Machine-learning estimates, not calculations

We ran ML-predicted HSE06 on the N–H complex (N_i–H_i) in zincblende GeSi (atomically ordered alloy) and found that its pair binding energy (neutral defects, positive means attraction) is 2.23 eV.
When Ta on Ti's site next to Zr on Ti's site in rutile TiO2 (space group P42/mnm) is calculated with surrogate HSE06, the pair binding energy (Ta_Ti^0 + Zr_Ti^0 -> (Ta_Ti–Zr_Ti)^0, positive means attraction) is -0.02 eV.
When the Mg–Mg complex (Mg_Al–Mg_Al) in sapphire (Al2O3) is calculated with ML-predicted HSE06 (remark: shallow levels aren't counted), the (0/-) charge transition level above the VBM is 0.9 eV.
When the N–La complex (N_i–La_Ge) in Ge-I is calculated with ML-HSE06, the pair binding energy (La_Ge^0 + N_i^+ -> (La_Ge–N_i)^+, positive means attraction) is 1.01 eV.
When the Sr–B complex (Sr_Ga–B_Ga) in α-GaN is calculated with ML-HSE06 (remark: shallow levels aren't counted), the (+/0) charge transition level above the VBM is 0.3 eV.
We ran ML-HSE06 on the Sr–Li complex (Sr_Al–Li_Al) in wurtzite AlN (space group P6_3mc, no. 186) (remark: shallow levels aren't counted) and found that its (0/-) charge transition level below the CBM is 3.88 eV.
We ran ML-estimated HSE06 on the Ni–I complex (Ni_i–I_Si) in diamond cubic Si and found that its pair binding energy (Fermi level at the valence band maximum, positive means attraction) is -0.08 eV.
When the Ti–Mo complex (Ti_La–Mo_La) in hexagonal La2O3 (space group P-3m1, no. 164) is calculated with estimated HSE06 (remark: shallow levels aren't counted), the (3-/4-) charge transition level above the VBM is 5.02 eV.
When Pd migration by the interstitial mechanism in ZnS (space group F-43m) (zinc-blende, charge 0) is calculated with ML-estimated HSE06, the migration barrier is 0.65 eV.
We ran ML-predicted HSE06 on the F–C complex (F_O–C_O) in rutile O2Sn (remark: shallow levels aren't counted) and found that its (5+/3+) charge transition level above the VBM is 1.11 eV.
We ran estimated HSE06 on Ba on Zr's site next to Ti on Zr's site in monoclinic ZrO2 (space group P21/c) and found that its pair binding energy (Ba_Zr^0 + Ti_Zr^0 -> (Ba_Zr–Ti_Zr)^0, positive means attraction) is 1.01 eV.
When Ru migration by the interstitial mechanism in InP (space group F-43m) (zinc-blende, charge +2) is calculated with ML-r2SCAN, the migration barrier is 1.37 eV.
We ran ML-HSE06 on the complex formed by a vanadium interstitial and a Lu-for-Hf substitution in ferroelectric orthorhombic HfO2 and found that its pair binding energy (Lu_Hf^- + vanadium_i^3- -> (Lu_Hf–vanadium_i)^4-, positive means attraction) is -0.12 eV.
We ran surrogate HSE06 on the Te–Hf complex (Te_C–Hf_C) in 3C-CSi (space group F-43m, no. 216) and found that its pair binding energy (neutral defects, positive means attraction) is 0.19 eV.
When Br interstitial migration in F3Y (space group Pnma, no. 62) (orthorhombic, -1 charge state) is calculated with estimated r2SCAN, the migration barrier is 0.88 eV.
When diffusion of the Ti_Zn-V_Zn complex in SeZn (space group F-43m, no. 216) (zinc-blende, -1 charge state) is calculated with surrogate HSE06, the migration barrier is 1.62 eV.
When the Fe–Hf complex (Fe_i–Hf_Si) in α-quartz O2Si is calculated with estimated HSE06, the pair binding energy (Hf_Si^0 + Fe_i^+ -> (Hf_Si–Fe_i)^+, positive means attraction) is 0.23 eV.
When Sb interstitial migration in TeZn (space group F-43m, no. 216) (zinc-blende, -1 charge state) is calculated with ML-predicted r2SCAN, the migration barrier is 0.71 eV.
We ran ML-estimated HSE06 on the N–As complex (N_i–As_O) in periclase (MgO) and found that its pair binding energy (neutral defects, positive means attraction) is 1.42 eV.
We ran ML-r2SCAN on B interstitial migration in FOY (space group R-3m, no. 166) (rhombohedral, +1 charge state) and found that its migration barrier is 1.43 eV.
When Fe interstitial migration in OSn (space group P4/nmm, no. 129) (tetragonal, +2 charge state) is calculated with ML-predicted HSE06, the migration barrier is 0.64 eV.
We ran ML-predicted HSE06 on the Ni–Sr complex (Ni_i–Sr_Mo) in molybdenite (MoS2) (space group P6_3/mmc, no. 194) (remark: shallow levels aren't counted) and found that its (+/0) charge transition level below the CBM is 1.4 eV.
When Br interstitial migration in In2O3 (space group Ia-3, no. 206) (bixbyite, +3 charge state) is calculated with surrogate r2SCAN, the migration barrier is 1.41 eV.
When the Li–C complex (Li_i–C_Ga) in ZB AsGa is calculated with ML-HSE06, the pair binding energy (neutral defects, positive means attraction) is 0.84 eV.
We ran ML-predicted HSE06 on the complex formed by a vanadium interstitial and an As-for-Ga substitution in monoclinic Ga2O3 and found that its pair binding energy (As_Ga^0 + vanadium_i^2+ -> (As_Ga–vanadium_i)^2+, positive means attraction) is 0.51 eV.
When Ge interstitial migration in O3SrTi (space group I4/mcm, no. 140) (tetragonal, neutral) is calculated with ML-r2SCAN, the migration barrier is 1.03 eV.
We ran estimated HSE06 on Br on Te's site next to O on Te's site in zinc-blende CdTe (space group F-43m) and found that its pair binding energy (Br_Te^+ + O_Te^0 -> (Br_Te–O_Te)^+, positive means attraction) is 0.16 eV.
When the vacancy–Br complex (V_Hf–Br_O) in HfO4Zr (space group Pc, no. 7) (atomically ordered alloy) is calculated with surrogate HSE06, the pair binding energy (Fermi level at the conduction band minimum, positive means attraction) is 1.51 eV.
When the Sc–Cd complex (Sc_B–Cd_B) in cubic BN is calculated with ML-predicted HSE06, the pair binding energy (neutral defects, positive means attraction) is 0.29 eV.
When Al on Ge's site next to Ca on Ge's site in α-quartz GeO2 (space group P3121) is calculated with ML-HSE06 (remark: shallow levels aren't counted), the (2-/3-) charge transition level above the VBM is 4.05 eV.
We ran ML-predicted HSE06 on Ga on Si's site next to P on Si's site in beta-Si3N4 (space group P63/m) and found that its pair binding energy (Ga_Si^0 + P_Si^+ -> (Ga_Si–P_Si)^+, positive means attraction) is 0.27 eV.
We ran ML-predicted HSE06 on the Mn–C complex (Mn_Si–C_O) in sinoite (N2OSi2) and found that its pair binding energy (C_O^0 + Mn_Si^0 -> (C_O–Mn_Si)^0, positive means attraction) is 1.05 eV.